Estimates, from a fitted model

Columns: ML-estimated high-frequency permittivity; ML-estimated hardness [GPa]
Ti2V2O9 (C2/m), 5.1 6.5
AlIn7Sb8 (F-43m), 14 2.80
Mn3FeBr8, 3.8 0.96
Sc2InBiO6, 4.9 7.9
ZnC6SeS9, 4.2 1.61
RbGdMg3Cd2Te7, 6.1 1.42
KHgAs3S6, 6.6 0.69
Sn0.85Si0.15S2, 6.0 2.08
Si0.89Y0.11O1.9, 2.5 11.1
Gd2CdO4, 4.2 5.9
Zr0.99Nb0.01Cd0.17Se2, 9 2.69
EuYbO3 (R-3c), 4.3 7.9
La6Sb2Co3Sn3Te21, 15 1.79
K2Fe3Pd2F17, 2.6 3.26
TbBiP2O8, 3.6 5.6
Co0.64Mn0.36Fe2O4, 5.6 8.1